Machine-learning estimates, not calculations

With ML-estimated r2SCAN+rVV10, we obtain for the hexagonal praseodymium(0001)/trigonal CaO2H2(0001) interface (remark: this method failed a lab check: work of separation) an ideal work of separation (W_sep) of 0.77 J/m².
Calculations on the β′-NbRu(111)/hexagonal beryllium(0001) interface with ML-estimated r2SCAN+rVV10 yield an ideal work of separation (W_sep) of 4.62 J/m².
With ML-estimated r2SCAN+rVV10, we obtain for the hexagonal tantalum disilicide (0001)/cubic PtSn2(111) interface an ideal work of separation (W_sep) of 2.05 J/m².
Calculations on the fcc gold(100)/rhombohedral KNdS2(0001) interface with ML-estimated r2SCAN+rVV10 (remark: this method failed a lab check: work of separation) yield an ideal work of separation (W_sep) of 0.43 J/m².
With ML-estimated r2SCAN+rVV10, we obtain for the MAX-phase Ti2AlN(10-10)/tetragonal Ta3B2(110) interface an ideal work of separation (W_sep) of 2.69 J/m².
Calculations on Fe(110) on Al-ended Ti3AlC2(0001) (312 MAX structure) with ML-estimated r2SCAN+rVV10 (remark: this method has passed no lab check, and failed one on pairs that react) yield a separation work of 3.8 J/m².
With ML-estimated r2SCAN+rVV10, we obtain for the titanium disilicide (010) [Fddd]/monoclinic indium germanate (010) interface (remark: this method failed a lab check: work of separation) an ideal work of separation (W_sep) of 2.11 J/m².
Calculations on cerium(001) bonded to dinickel boride (101) with ML-estimated r2SCAN+rVV10 (remark: this method has passed no lab check, and failed one on pairs that react) yield a separation work of 3.9 J/m².
With ML-estimated r2SCAN+rVV10, we obtain for Pnma Fe3C(010) on P63/mmc Ti2InN(0001) an ideal work of separation (W_sep) of 4.66 J/m².
Calculations on Fd-3m NdMg2(100) on P4/mmm FePt(001) with ML-estimated r2SCAN+rVV10 yield an ideal work of separation (W_sep) of 3.71 J/m².
Calculations on I4/mmm Cs2HgO2(001) on F-43m BeTe(110) with ML-estimated r2SCAN+rVV10 yield an ideal work of separation (W_sep) of 0.22 J/m².
With ML-estimated r2SCAN+rVV10, we obtain for the antiperovskite Ti3InN(111)/silicon carbide (111)B [F-43m] interface (remark: this method failed a lab check: work of separation) an ideal work of separation (W_sep) of 4.56 J/m².
With ML-estimated r2SCAN+rVV10, we obtain for the fcc gold(100)/C15 MgCu2(111) interface an ideal work of separation (W_sep) of 3.02 J/m².
Calculations on the trigonal CaMg2Sb2(10-11)/CdSb-type zinc monoarsenide (001) interface with ML-estimated r2SCAN+rVV10 yield an ideal work of separation (W_sep) of 0.87 J/m².
Calculations on P41212 SiO2(100) on Fm-3m K2SnCl6(110) with ML-estimated r2SCAN+rVV10 yield an ideal work of separation (W_sep) of 1.17 J/m².
Calculations on the hexagonal Ta2AlC(0001)/trigonal IrGe4(0001) interface with ML-estimated r2SCAN+rVV10 yield an ideal work of separation (W_sep) of 4.25 J/m².
With ML-estimated r2SCAN+rVV10, we obtain for the monoclinic Pt3Si(11-1)/CsCl-type PrCd(111) interface an ideal work of separation (W_sep) of 3.7 J/m².
With ML-estimated r2SCAN+rVV10, we obtain for the fcc cobalt(100)/monoclinic indium tantalate (010) interface (remark: this method failed a lab check: work of separation) an ideal work of separation (W_sep) of 1.67 J/m².
Calculations on P6/mmm LaZn5(10-10) on Immm Ti3B4(001) with ML-estimated r2SCAN+rVV10 yield an ideal work of separation (W_sep) of 2.92 J/m².
Calculations on the cubic gallium phosphide (110)/orthorhombic BaSiN2(010) interface with ML-estimated r2SCAN+rVV10 yield an ideal work of separation (W_sep) of 0.5 J/m².
Calculations on the tetragonal tungsten disilicide (001)/M'-GdTaO4(010) interface with ML-estimated r2SCAN+rVV10 (remark: this method failed a lab check: work of separation) yield an ideal work of separation (W_sep) of 1.54 J/m².
With ML-estimated r2SCAN+rVV10, we obtain for the orthorhombic scandium aluminate (001)/monoclinic ditellurium pentoxide (001) interface an ideal work of separation (W_sep) of 1.33 J/m².
Calculations on the orthorhombic BaAg2(112)/tetragonal CoPt(001) interface with ML-estimated r2SCAN+rVV10 yield an ideal work of separation (W_sep) of 2.44 J/m².
Calculations on the cubic ScPt(110)/cubic scandium trialuminide (110) interface with ML-estimated r2SCAN+rVV10 yield an ideal work of separation (W_sep) of 2.53 J/m².